* tetragonal In3Zn4PdBa2 (space group P-4m2): ML-r²SCAN Debye temperature 183 K
* orthorhombic V2SrO5 (space group Pmmn): ML-r²SCAN+U vibrational free energy (298 K) 45 meV/atom